Machine-learning estimates, not calculations

Calculations on Ti on Al's site next to interstitial vanadium (V, which isn't a vacancy) in wurtzite AlN in P63mc with surrogate HSE06 yield a complex binding energy (energy cost of separating the pair) for (Ti_Al–vanadium_i)^{3+} from Ti_Al^{+} + vanadium_i^{2+} of -0.97 eV.

With surrogate HSE06, we obtain for the nearest-neighbour pair of Ti at a site normally held by C and the As-on-Si substitution in 4H-SiC a binding energy for E_F pinned at the conduction band's bottom of 1.34 eV.

Calculations on the Na_Mg-Zr_Mg pair in rock-salt MgO with surrogate HSE06 yield a complex binding energy for total charge -1 of 0.12 eV.

With ML-predicted HSE06, we obtain for C on the Ga site paired with a missing Ga atom in beta-Ga2O3 a binding energy (positive if they attract) (C_Ga(+1) + v_Ga(-1) → C_Ga–v_Ga(0)) of 1.33 eV.

Calculations on a complex of one Ag atom in place of a host Y atom and one C atom in place of a host O atom at nearest-neighbour separation in bixbyite Y2O3 with estimated HSE06 yield a binding energy (positive if they attract) (Ag_Y(-2) + C_O(0) → Ag_Y–C_O(-2)) of 1.04 eV.

Calculations on the Zr_Si-Li_i pair in β-Si3N4 with ML-estimated HSE06 yield a defect-pair binding energy for Zr_Si(-1) + Li_i(-1) → Zr_Si–Li_i(-2) of 0.79 eV.

Calculations on Be on In's site next to interstitial Cl in bixbyite In2O3 in Ia-3 with surrogate HSE06 yield a pair binding energy for a Fermi level at mid-gap of 1.26 eV.

Calculations on the nearest-neighbour pair of Ge occupying one In site and one P atom in place of a host In atom in In0.5Ga0.5As, with In and Ga in alternate (001) planes (the real alloy is mostly random) with surrogate HSE06 yield a binding energy of the pair in charge state +3 of -0.5 eV.

Calculations on Ca occupying one Ga site immediately neighbouring a single C atom replacing Ga in wurtzite GaN with surrogate HSE06 yield a binding energy for C_Ga(+1) + Ca_Ga(0) → C_Ga–Ca_Ga(+1) of 1.52 eV.

With surrogate HSE06, we obtain for the N_O substitutional defect as a nearest neighbour of the I_O substitutional defect in monoclinic HfO2 a binding energy (Fermi level at the host's own trapped hole's level) of -2.54 eV.

Calculations on C on S's site next to Mn on Mo's site in bulk 2H-MoS2 with estimated HSE06 yield a binding energy for C_S(-1) + Mn_Mo(0) → C_S–Mn_Mo(-1) of 0.47 eV.

With surrogate HSE06, we obtain for a nearest-neighbor pair of manganese on the germanium site and substitutional gallium on the germanium sublattice in rutile GeO2 a binding energy of the pair in charge state -1 of 0.09 eV.

Calculations on Br on the O sublattice in the first coordination shell of a vacancy on the O sublattice in hexagonal La2O3 with ML-estimated HSE06 yield a binding energy for E_F pinned at mid-gap of 0.28 eV.

Calculations on a chromium atom at an interstitial site beside a Cl_i interstitial in bromellite (BeO) with ML-HSE06 yield a complex binding energy with E_F at the conduction band's bottom of 0.02 eV.

Calculations on a complex of phosphorus substituting for tellurium and an iron atom at an interstitial site in zinc-blende ZnTe with ML-predicted HSE06 yield a complex binding energy with E_F at the valence band's top of 1.05 eV.

With estimated HSE06, we obtain for the B_W-Ta_W pair in bulk 2H-WS2 a binding energy of the pair in charge state 0 of 0.39 eV.